Predictions of a model fitted to DFT for real and hypothetical materials

[ML-r2SCAN+rVV10] ScGeO2(BO3) (P21/c): predicted band gap = 4.66 eV
[ML-DFT (r2SCAN)] Cu₅GeSbMoC₂ (C2/m, monoclinic): bulk modulus = 140 GPa
[ML-r2SCAN+rVV10] Al₂Ge₂SeN₂F₁₄ (P1̄, triclinic): predicted band gap = 3.60 eV
[ML-DFT (r2SCAN)] a-Mg₅₃N₃₄H₁₃ (2.243 g/cc) (remark: a learned potential made the glass): static dielectric constant = 10.7
[ML-DFT (r2SCAN)] YHf₂TiN₅ (yttrium hafnium titanium nitride) (Pmn2₁, orthorhombic): predicted band gap = 0.53 eV
[ML-DFT (r2SCAN)] amorphous SiO2/HfO2 with an oxide layer of 75% Ga and 25% Pm (remark: a learned potential made the glass; this method failed a lab check; the HfO2 is largely crystalline): threshold shift = -0.101 V
[ML-DFT (r2SCAN)] Mg₂PbSiP₄ (I4̄, tetragonal) (remark: without LO-TO splitting): highest zone-center phonon = 452 cm-1
[ML-r2SCAN+rVV10] CuAuY2O4 (I-42m): predicted band gap = 1.30 eV
[ML-DFT (r2SCAN)] Nb-W-Ga compound Nb₂WGa (Fm3̄m, cubic): shear modulus = 48.4 GPa
[ML-hybrid DFT (HSE06)] SnGe₃S₄ (R3, rhombohedral), Ga-on-Ge substitution (remark: further charges may be stable): transition level above valence band (0/-1) = 0.68 eV
[ML-r2SCAN+rVV10 with HSE06 band edges] C15H11ClO4 (P21), C vacancy, in the growth that favours it most (remark: further charges may be stable): formation energy with Fermi level in mid gap = 0.43 eV
[ML-DFT (r2SCAN)] Ni₃₄PdPt₄AuSnIn₃₈B (Cm, monoclinic): shear modulus = 46.7 GPa
[ML-r2SCAN+rVV10 with HSE06 band edges] KLaO₂(101̄4) [R3̄m]/WO₃(001) [P4/nmm] heterojunction: valence offset (film less substrate) = 1.47 eV
[ML-r2SCAN+rVV10] Sb(0001) [R3̄m]/HoN(100) [Fm3̄m] junction (remark: this method failed a lab check): work of separation = 0.53 J/m²
[ML-r2SCAN+U] RhPO₄·2H₂O (P2₁/c, monoclinic): hole mass = 5.3 m_e
[ML-r2SCAN+rVV10] InAl₂Sb₃ (indium aluminum antimonide) (Cc, monoclinic), (3 3 1̄) surface: surface energy = 0.69 J/m2